Zn₇Ag₅Ba (Imm2)
functional: ML-DFT-r2SCAN
bulk modulus B: 77 GPa

TaHoRa₂O₆ (P4bm)
functional: ML-DFT-r2SCAN
formation energy per atom: -3.41 eV/atom

K2In2Se3 (C2/m)
functional: ML-r2SCAN+rVV10
formation energy per atom: -1.05 eV/atom

Bi₀.₅La₀.₅AlO₃/PbSnO₃ heterostructure on a (001) SrTiO₃ substrate
functional: an ML model of a dielectric-dependent hybrid with spin–orbit coupling
remark: this method failed a lab check
barrier height for electrons going from La₀.₅Bi₀.₅AlO₃ to PbSnO₃: -0.65 eV